Values estimated by a neural network for materials that may not exist (not calculations)

[ML-r2SCAN+rVV10] monoclinic Nb₂Te₃ (space group C2/m): elastic tensor component C44 = 40.8 GPa
[ML-DFT-r2SCAN] Sr3Rh2Ge4 (space group Amm2): elastic tensor component C44 = 29.3 GPa
[ML-DFT-r2SCAN] hexagonal Pd₆Al₂S (space group P-62m): elastic tensor component C44 = 57.7 GPa
[ML-r2SCAN+rVV10 and r2SCAN] orthorhombic ordered Hg₀.₅Mg₀.₅Te (space group Pmc2₁): elastic tensor component C44 = 12.1 GPa